Estimated by a model fitted to DFT

P-3m1 PtSe2(0001) on P3121 GaAsO4(0001)
functional: ML-r2SCAN+rVV10
remark: this method failed a lab check: work of separation
work of interfacial separation: 0.44 J/m²

Cmcm ZrSi(111) on P63/mmc Os(0001)
functional: ML-r2SCAN+rVV10
work of interfacial separation: 4.14 J/m²

half-Heusler YPtSb(100) with a cubic BaSe(100) overlayer
functional: ML-r2SCAN+rVV10
work of interfacial separation: 1.19 J/m²

tetragonal PtS(100) with a hexagonal Ti2AlC(0001) overlayer
functional: ML-r2SCAN+rVV10
remark: this method failed a lab check: work of separation
work of interfacial separation: 3.82 J/m²

I4/mmm WSi2(001) on R3c BiFeO3(11-20)
functional: ML-r2SCAN+rVV10
remark: this method failed a lab check: work of separation
work of interfacial separation: 2.58 J/m²

I-42m Cu2CdGeSe4(001) on Pnma LaLuO3(100)
functional: ML-r2SCAN+rVV10
work of interfacial separation: 0.76 J/m²

Ce(001) on TaN-ended Ta2N(11−21) (ε-Fe2N structure)
functional: ML-r2SCAN+rVV10
remark: this method has passed no lab check, and failed one on pairs that react
work of separation (WoS): 2.91 J/m²

Cc Cu2SiS3(010) on Fm-3m Na2Te(110)
functional: ML-r2SCAN+rVV10
work of interfacial separation: 0.59 J/m²

α-Ga(100) with a MAX-phase Zr2InN(0001) overlayer
functional: ML-r2SCAN+rVV10
work of interfacial separation: 3.6 J/m²

orthorhombic Pb3O4(100) with a hexagonal MoC(10-10) overlayer
functional: ML-r2SCAN+rVV10
remark: this method failed a lab check: work of separation
work of interfacial separation: 1.54 J/m²

rock-salt TbN(100) with a rhombohedral NaHoS2(10-14) overlayer
functional: ML-r2SCAN+rVV10
work of interfacial separation: 0.96 J/m²

orthorhombic ScAlN2(010) [wurtzite (10-10)] with a rhombohedral CsGeI3(11-20) overlayer
functional: ML-r2SCAN+rVV10
work of interfacial separation: 1.41 J/m²

I4/mcm Zr2Si(211) on I41/amd Sn(110)
functional: ML-r2SCAN+rVV10
work of interfacial separation: 2.3 J/m²

I4/mmm Sr4As2O(001) on P2/c MgWO4(110)
functional: ML-r2SCAN+rVV10
work of interfacial separation: 1.03 J/m²

Pm-3m NdZn(100) on P4/nmm SrTiN2(001)
functional: ML-r2SCAN+rVV10
remark: this method failed a lab check: work of separation
work of interfacial separation: 1.25 J/m²

half-Heusler NdPdBi(110) with a fcc Pt(111) overlayer
functional: ML-r2SCAN+rVV10
remark: this method failed a lab check: work of separation
work of interfacial separation: 3.05 J/m²